{"formula": "Hf2ReIr", "sg": "P4/mmm", "case": "(101) surface", "xc": "ML-r2SCAN", "surface energy σ [J/m2]": 2.86}